ML-r²SCAN predicts that Cd2SeTe(110) covered by NbRh3 has an interfacial energy of 1.15 J m-2.
ML-r²SCAN gives diamond(110) covered by ReB2 an interfacial energy of 4.86 J m-2.
ML-r²SCAN predicts that TaNi2 on Si(001), with segregated Se has an interfacial energy of 0.31 J m-2.
ML-r²SCAN predicts that In2AsP(110) covered by NiSi2 has an interfacial energy of 0.96 J m-2.
ML-r²SCAN gives F-terminated diamond(111) covered by Fe2P an interfacial energy of -3.41 J m-2.
ML-r²SCAN predicts that O-terminated diamond(111) covered by HfGa3 has an interfacial energy of -5.09 J m-2.
ML-r²SCAN gives AlGaAs2(001) covered by TiRh3 an interfacial energy of 0.35 J m-2.
ML-r²SCAN gives InGaAs2(001) covered by HfRu an interfacial energy of 0.91 J m-2.
ML-r²SCAN gives Pd5In3 on Si(001), with segregated Mg an interfacial energy of 0.33 J m-2.
ML-r²SCAN gives Tb on c-BN(110) an interfacial energy of 1.08 J m-2.
ML-r²SCAN predicts that GaN(000-1) covered by ScNi2Ga has an interfacial energy of 0.35 J m-2.
ML-r²SCAN predicts that AlGaN2(0001) covered by Sc3In has an interfacial energy of -2.17 J m-2.
ML-r²SCAN predicts that GaN(10-10) covered by Tl has an interfacial energy of 1.67 J m-2.
ML-r²SCAN predicts that 3C-SiC(001) covered by ErSb has an interfacial energy of 2.18 J m-2.
ML-r²SCAN gives CdTe(001) covered by HfOs an interfacial energy of 0.94 J m-2.
ML-r²SCAN gives Hf3Si2 on AlAs(001) an interfacial energy of 0.81 J m-2.